Estimates, from a fitted model

For each compound: ML-estimated fundamental band gap [electron volts]; ML-estimated bulk modulus [GPa]; ML-estimated Debye temperature Θ_D [K]
CdS2Se6Zn7 is 2.63, 66, 268
AsCoTe is 0.36, 120, 390
LiSbS1.6Se0.4 is 1.28, 32.5, 240
Sb0.305As0.915Bi0.75S3.04 is 1.51, 29.3, 204
Bi0.7Sb1.3S3 (space group R-3m, #166) is 1.35, 33.0, 205
MnPb1.8Sr0.2O4 is 1.73, 71, 262
GaI4Na is 3.28, 11.6, 115
SrCuS0.1Se0.9F is 2.77, 69, 290
F6PtSr is 3.41, 25.6, 203
Na0.1Li0.9MgSb is 1.17, 35.3, 306
Gd4O4S4Sn is 2.21, 98, 311
Gd3.32Sc0.68S6 is 1.89, 83, 289
CsHg0.96Cd0.04SbSe3 is 1.70, 17.7, 121
Al2BaS4 is 5.01, 37.6, 291
Bi1.84Ge0.16Mg2Yb is 0.21, 39.0, 199
Tl0.02Ag2Hg0.98I4 is 2.40, 13.1, 82.6
SrC0.95Ge0.05O3 is 6.27, 62, 411
Sr10Ni5Y10O29 is 3.15, 123, 415
Cs2I6Se is 1.30, 12.3, 103
CsMgNdTe3 is 2.11, 19.1, 148
Zr(TeSe4)2 is 1.02, 23.6, 173
P2Rh0.3Pd0.7 is 0.55, 154, 469
In2Na2Se6Sn is 2.20, 19.6, 158
In2AgTe3Cl is 1.38, 24.4, 140
Al0.27Ga0.73P is 2.34, 87, 456
Ca2Mo2O15Sm2Sr4 is 2.73, 114, 423
Ba3O12P3Y is 7.07, 78, 389
La0.94Ti0.06H9CSe2NO10 is 4.21, 29.0, 291
Tm0.98Tb0.02N is 1.87, 188, 482
CLi2O6W is 4.22, 66, 430
Bi3IO4 is 2.30, 47.3, 190
CuSn0.63S4Ni1.37 is 0.47, 86, 312